Estimates for ideal, clean interfaces

{"formula": "hexagonal InN (10-10) covered by fcc Pt (100)", "xc": "ML-estimated r²SCAN+rVV10", "remark": "this method failed a lab check: work of separation", "work of separation W_sep [J/m2]": 2.8}
{"formula": "K(110) on MgAl2O4(001) (spinel structure)", "xc": "ML-estimated r²SCAN+rVV10", "remark": "this method failed a lab check: a work of adhesion's change between two substrates", "work of separation W_sep [J/m2]": 0.34}
{"formula": "orthorhombic ZrGe2 (010) covered by cubic PtAl (100)", "xc": "ML-estimated r²SCAN+rVV10", "work of separation W_sep [J/m2]": 2.5}
{"formula": "interface between Au (001) and wolframite-type MgWO4 (−111)", "xc": "ML-estimated r²SCAN+rVV10", "remark": "this method failed a lab check: a work of adhesion's change between two substrates", "work of separation W_sep [J/m2]": 0.56}
{"formula": "cubic CuCl (110) covered by chalcopyrite CaGeN2 (001)", "xc": "ML-estimated r²SCAN+rVV10", "work of separation W_sep [J/m2]": 1.26}
{"formula": "tetragonal CuGaS2 (103) covered by cubic ZrMo2 (111)", "xc": "ML-estimated r²SCAN+rVV10", "remark": "this method failed a lab check: work of separation", "work of separation W_sep [J/m2]": 3.38}
{"formula": "Cmcm DyCl3(001) on Fm-3m HgF2(100)", "xc": "ML-estimated r²SCAN+rVV10", "work of separation W_sep [J/m2]": 0.6}
{"formula": "Ce(001) on MoB(110) (α-MoB structure)", "xc": "ML-estimated r²SCAN+rVV10", "remark": "this method has passed no lab check, and failed one on pairs that react", "work of separation W_sep [J/m2]": 3.29}
{"formula": "Fm-3m PtSn2(110) on Pm-3m PrHg(110)", "xc": "ML-estimated r²SCAN+rVV10", "work of separation W_sep [J/m2]": 1.89}
{"formula": "P6/mmm HfB2(0001) on Pnnm FeAs2(010)", "xc": "ML-estimated r²SCAN+rVV10", "remark": "this method failed a lab check: work of separation", "work of separation W_sep [J/m2]": 3.29}
{"formula": "cubic SrS (100) covered by rhombohedral KPrS2 (10-14)", "xc": "ML-estimated r²SCAN+rVV10", "work of separation W_sep [J/m2]": 0.87}
{"formula": "cubic BaSe (100) covered by cubic AlP (110)", "xc": "ML-estimated r²SCAN+rVV10", "work of separation W_sep [J/m2]": 0.4}
{"formula": "ferroelectric orthorhombic HfO2 (210) covered by cubic SrTl (111)", "xc": "ML-estimated r²SCAN+rVV10", "remark": "this method failed a lab check: work of separation", "work of separation W_sep [J/m2]": 1.38}
{"formula": "I4/mmm TiAl3(101) on R-3m CaGa2As2(10-14)", "xc": "ML-estimated r²SCAN+rVV10", "remark": "this method failed a lab check: work of separation", "work of separation W_sep [J/m2]": 1.77}
{"formula": "P6/mmm TaB2(0001) on R-3 CaSnO3(10-14)", "xc": "ML-estimated r²SCAN+rVV10", "remark": "this method failed a lab check: work of separation", "work of separation W_sep [J/m2]": 2.72}
{"formula": "P4/mmm TiAl(110) on Pna21 BiInO3(110)", "xc": "ML-estimated r²SCAN+rVV10", "remark": "this method failed a lab check: work of separation", "work of separation W_sep [J/m2]": 1.85}
{"formula": "δ-Ni2Si (100) covered by hexagonal NbAu2 (11-20)", "xc": "ML-estimated r²SCAN+rVV10", "work of separation W_sep [J/m2]": 3.37}
{"formula": "tetragonal MoSi2 (001) covered by monoclinic Nb2Se (100)", "xc": "ML-estimated r²SCAN+rVV10", "work of separation W_sep [J/m2]": 2.37}
{"formula": "orthorhombic W2C (010) covered by fcc Cu (100)", "xc": "ML-estimated r²SCAN+rVV10", "work of separation W_sep [J/m2]": 3.79}
{"formula": "rhombohedral RbNdSe2 (10-11) covered by hexagonal La (0001)", "xc": "ML-estimated r²SCAN+rVV10", "remark": "this method failed a lab check: work of separation", "work of separation W_sep [J/m2]": 1.03}
{"formula": "bcc Li (100) covered by monoclinic Ta2Te3 (20-1)", "xc": "ML-estimated r²SCAN+rVV10", "work of separation W_sep [J/m2]": 1.32}
{"formula": "α-B6O (10-11) covered by orthorhombic NbB (001)", "xc": "ML-estimated r²SCAN+rVV10", "remark": "this method failed a lab check: work of separation", "work of separation W_sep [J/m2]": 3.54}
{"formula": "rhombohedral RbYS2 (11-20) covered by orthorhombic Ca2Si (001)", "xc": "ML-estimated r²SCAN+rVV10", "work of separation W_sep [J/m2]": 0.74}
{"formula": "cubic ZnGa2O4 (110) covered by fcc Ni (110)", "xc": "ML-estimated r²SCAN+rVV10", "remark": "this method failed a lab check: work of separation", "work of separation W_sep [J/m2]": 1.82}